Estimates, from a fitted model

Each compound, then its ML-estimated band gap [eV]
CdSe0.95Te0.05: 1.67
Sr$_{8.007}$Si$_{0.0613}$Ge$_{1.9817}$Bi$_{7.949}$Se$_{24}$: 0.72
RbPSe$_{2}$: 1.99
I$\bar{4}$2m Nd$_{2}$MoO$_{6}$: 3.57
KCl$_{0.95}$F$_{0.05}$: 8.36
F$\bar{4}$3m Al$_{0.9}$In$_{0.1}$As$_{0.38}$Sb$_{0.62}$: 1.59
Ti$_{0.65}$Mn$_{2.35}$O$_{4}$: 2.22
P2$_{1}$/m Al$_{6}$S$_{7}$: 2.37
Cr$_{3}$Se$_{1.04}$Te$_{0.96}$NO$_{11}$: 2.49
Ba$_{2}$Li$_{4}$CuSn$_{2}$S$_{9}$: 2.26
GaAs$_{0.45}$Sb$_{0.55}$: 0.77
K0.2Cs1.8FeSe2: 1.71
Cs$_{0.82}$Al$_{1.18}$Se$_{1.9}$: 3.47
Cd$_{3}$Bi$_{6}$Se$_{10}$I: 0.82
Gd$_{4}$Ti(SO)$_{4}$: 1.11
Al0.07Ga0.93N: 3.47
Sr$_{2}$ScSe$_{5}$: 1.55
V$_{4}$SbS$_{8}$: 0.41
Sr$_{3}$Mn$_{2}$O$_{7}$: 1.39
TmGaO$_{3}$: 4.89
Pd$_{0.95}$Ge$_{0.05}$S$_{2}$: 0.94
LiNbO$_{7}$S$_{2}$: 3.68
TbAg0.9Cu2.1Te3: 0.46
Cu$_{3}$LiHf$_{2}$O$_{6}$: 3.47
Cs2MgS8Sn3: 2.61
CsCe2AgSe4: 1.65
Ba3Sb2TeO9: 3.13
I$\bar{4}$3m Cu$_{12}$B$_{4}$S$_{13}$: 1.81
Ga1.18Sb0.82Se0.3: 0.73
Hg$_{0.87}$Cd$_{0.13}$Te: 0.14
SrGeAg2Se4: 1.38
KBa$_{2}$BCl$_{2}$O$_{3}$: 5.89